Task: estimate the ML-r²SCAN+rVV10 result for Ta<sub>2</sub>C(01−12) covered by Ce(001) (remark: this method failed a lab check).
Answer: equilibrium wetting angle θ<sub>eq</sub> 0 degrees

Q: What does ML-DFT (r2SCAN) give for YPd<sub>4</sub>Al<sub>3</sub> (R-3m, rhombohedral)?
A: The universal anisotropy index A^U is 0.4.

Q: What does ML-DFT (r2SCAN) give for Sc5Sb4O (I4/mmm)?
A: The Im ε<sub>inter</sub> at ħω = 2 eV is 13.

Task: estimate the ML-DFT (r2SCAN) result for Sr2Mg4Be6Te9Se3 (Cc).
Answer: largest squared electromechanical coupling coefficient for thickness vibration 0.4 %